Surrogate-model predictions

Formula, Theory, Remark, Work of separation [J/m²]
hexagonal Hf₂S(101̄0)/cubic SnTe(100), ML-r²SCAN+rVV10, this method failed a lab check: work of separation, 1.52